Surrogate-model predictions

| crystal | symmetry | system | method | remark | transition level above valence band (-1/-2) [eV] |
|---|---|---|---|---|---|
| 4H-SiC | P63mc | Ga substituting for C paired with an In_Si substitution | ML-HSE06 | shallow levels aren't counted | 2.23 |